Approximate values from a learned model for known or invented materials.

We ran ML-r2SCANh on EuTmV2O7 (P-1) (remark: 4f moments left out) and found that its ferromagnetic stabilization energy relative to the lowest competing magnetic order is 0 meV per magnetic atom. We ran ML-DFT-r2SCAN on FeORu2As8 (P2/m) and found that its ferromagnetic stabilization energy relative to the lowest competing magnetic order is -11 meV per magnetic atom.